Approximate values: calculated results with some random noise added.

Entry for a carbon self-interstitial next to substitutional nitrogen in diamond (C): approximate DFT (r2SCAN) (0/1+) charge transition level above the VBM = about 0.37 eV.
The approximate hybrid DFT (HSE06) value of the complex binding energy for neutral defects (positive = bound) for a hydrogen interstitial next to a vacancy on the nitrogen sublattice in Si₂N₂O (Cmc2₁) (remark: v_N–H_i(0) can rearrange into a lower defect; v_N–H_i can rearrange into a lower defect; v_N(0) can rearrange into a lower defect; v_N can rearrange into a lower defect) is about 3.3 eV.
Density functional theory with approximate hybrid DFT (HSE06) puts the complex binding energy for Fermi energy at mid-gap (positive = bound) for a vacancy on the nitrogen sublattice next to a fluorine substitutional on oxygen in sinoite (Si₂N₂O) (remark: F_O–v_N(0) can rearrange into a lower defect; F_O–v_N can rearrange into a lower defect; v_N(0) can rearrange into a lower defect; v_N can rearrange into a lower defect) at about 1.46 eV.
When migration of the zinc interstitial in zinc-blende CdTe (F-43m, 2+ charge state) is treated with approximate DFT (r2SCAN), the migration barrier for 3D diffusion is 0.70 eV.
When Pm-3n Nb3Sn(111) on I4/mmm Bi2O2Se(101) (remark: this method failed a lab check: a barrier's change between two metals on one substrate) is treated with approximate r2SCAN+rVV10 with HSE06 band edges, the electron Schottky barrier is -0.49 eV.
[approximate r2SCAN (Ansatz, on a learned potential's structure, mesh ang: 32)] The segregation energy per point defect for the second variant of the (21-30) grain boundary in ruthenium with carbon occupying interstice 1 is -1.67 eV.
In this work, the interfacial segregation energy relative to bulk In₀.₅Ga₀.₅P for Sn in place of Ga or In at the interface of In0.5Ga0.5P on GaAs(001) (1.56×10¹⁴ per cm²) at the approximate DFT (r2SCAN) level is -0.11 eV.
The metastable (2+/3+) charge transition level below the CBM obtained with approximate hybrid DFT (HSE06) for C on O's site next to Ti on Al's site in alpha-Al2O3 (R-3c) is 5.4 eV.
The approximate hybrid DFT (HSE06) number for the (2+/4+) charge transition level above the VBM of a vacancy on the nitrogen sublattice next to a silicon substitutional on aluminum in wurtzite AlN (remark: Si_Al–v_N(+4) may not be converged) is about 0.1 eV.
The short answer is that the approximate r2SCAN+rVV10 separation work for I4/mmm Mn₂Au(001)/R-3c FeBO₃(10-14) (remark: this method failed a lab check: work of separation) is 1.53 J/m^2.
We consider a Fm-3m Ni(110) contact to Pn-3m Cu₂O(110) (remark: this method failed a lab check: a barrier's change between two metals on one substrate), for which the approximate r2SCAN+rVV10 with HSE06 band edges electron Schottky barrier is 0.6 eV.
With approximate PBE0, the complex binding energy for C_O••• + Liᵢ• ⇌ (C_O-Liᵢ)•••• (positive = bound) for a lithium interstitial next to a carbon substitutional on oxygen in β-Ga₂O₃ (remark: the host may rearrange around C_O–Li_i(+4)) is about -0.5 eV.
What does approximate r2SCAN+rVV10 give for the unrelaxed interfacial cleavage energy of α-In₂Se₃ monolayer (octahedral In down) supported on V(110) (remark: the sheet didn't stay whole)? about 5.69 J/m^2.
